Surrogate-model predictions

Compound	Space group	Case	Theory	Result
4H-SiC	-	aluminum atom occupying a silicon lattice site next to fluorine in an interstitial position	ML-DFT-HSE06	complex binding energy (> 0 is attractive) for Fermi energy at the conduction band edge -0.27 eV
alpha-quartz SiO2	P3221	vacancy of Si next to interstitial C	ML-predicted DFT-HSE06	complex binding energy (> 0 is attractive) for Vac$_\text{Si}$′ + C$_\text{i}^{×}$ ⇌ (Vac$_\text{Si}$–C$_\text{i}$)′ 6.3 eV
monoclinic HfO$_{2}$	P2$_{1}$/c	silver atom occupying a hafnium lattice site next to lithium in an interstitial position	surrogate DFT-HSE06	complex binding energy (> 0 is attractive) for Ag$_\text{Hf}$′′′ + Li$_\text{i}^{•}$ ⇌ (Ag$_\text{Hf}$–Li$_\text{i}$)′′ 1.61 eV
corundum (Al$_{2}$O$_{3}$)	-	carbon atom occupying an aluminum lattice site next to lithium in an interstitial position	ML-DFT-HSE06	complex binding energy (> 0 is attractive) for C$_\text{Al}$′ + Li$_\text{i}^{•}$ ⇌ (C$_\text{Al}$–Li$_\text{i}$)$^{×}$ 1.64 eV
wurtzite AlN	P63mc	As on Al's site next to C on N's site	ML-estimated DFT-HSE06	complex binding energy (> 0 is attractive) for neutral pair from neutral constituents 3.23 eV
β-Si$_{3}$N$_{4}$	P6$_{3}$/m	indium atom occupying a silicon lattice site next to a titanium atom occupying a silicon lattice site	surrogate DFT-HSE06	complex binding energy (> 0 is attractive) for Fermi energy at mid-gap 0.03 eV
C	Fd-3m	As on C's site next to I on C's site	ML-estimated DFT-HSE06	complex binding energy (> 0 is attractive) for As$_\text{C}^{•}$ + I$_\text{C}$′ ⇌ (As$_\text{C}$–I$_\text{C}$)$^{×}$ 1.95 eV